| formula | method | interfacial energy γ [J/m²] |
|---|---|---|
| TaRu/3C-SiC(110) Schottky junction | ML-r2SCAN | 1.37 |
| ZrNi2Si2/In2AsP(001) Schottky junction | ML-r2SCAN | 0.72 |
| Rh/O-terminated diamond(110) Schottky junction | ML-r2SCAN | 2.70 |
| ScRh/3C-SiC(001) Schottky junction | ML-r2SCAN | 1.32 |
| Hf3Si2/AlGaAs2(001) Schottky junction | ML-r2SCAN | 0.59 |
| YIr/6H-SiC(000-1) Schottky junction | ML-r2SCAN | 1.26 |
| Pt3Sn/ZnO(0001) Schottky junction | ML-r2SCAN | 1.01 |
| HfRu/ZnTe(110) Schottky junction | ML-r2SCAN | 1.06 |